crystal	theory	remark	Young's modulus [GPa]
glassy (B₂O₃)₀.₄₀₈(GeO₂)₀.₂₉₆(MgO)₀.₂₉₆	ML-r2SCAN+rVV10	a learned potential made the glass	54
glassy Ti₀.₅₄Hf₀.₄₆O₁.₁₂₈N₀.₅₈₁	ML-r2SCAN+rVV10	a learned potential made the glass	157
glassy (TiO₂)₀.₈₂₄(Y₂O₃)₀.₀₇(ZnO)₀.₁₀₇	ML-r2SCAN+rVV10	a learned potential made the glass	122
amorphous In44Si27Ga19Sb10 oxide	ML-r2SCAN+rVV10	a learned potential made the glass	94
glassy In₂O₃–SnO₂–Ga₂O₃ (36.1 mol% In₂O₃, 61.1 mol% SnO₂, 2.8 mol% Ga₂O₃)	ML-r2SCAN+rVV10	a learned potential made the glass	117
glassy Mg₅₀Hf₈As₄₂ (at.%)	ML-r2SCAN+rVV10	a learned potential made the glass	57
glassy (La₂O₃)₀.₃₅₁(SiO₂)₀.₂₅₇(HfO₂)₀.₂₄₃(TiO₂)₀.₁₄₉	ML-r2SCAN+rVV10	a learned potential made the glass	89
glassy (ZnO)₀.₈₀₆(Ga₂O₃)₀.₀₇₅(TiO₂)₀.₁₁₈	ML-r2SCAN+rVV10	a learned potential made the glass	94
amorphous Al29Hf24Te47	ML-r2SCAN+rVV10	a learned potential made the glass	47.9
melt-quenched amorphous Ta₇₄Zr₂₀Co₆ (at.%)	ML-r²SCAN	a learned potential made the glass; the modulus is about 15% above a fully relaxed glass's	111
glassy (BaO)₀.₅₃(SiO₂)₀.₄(TiO₂)₀.₀₇	ML-r2SCAN+rVV10	a learned potential made the glass	50.8
melt-quenched amorphous Co₆₅Al₁₂Fe₁₂Ta₁₁ (at.%)	ML-r²SCAN	a learned potential made the glass; the modulus is about 15% above a fully relaxed glass's	161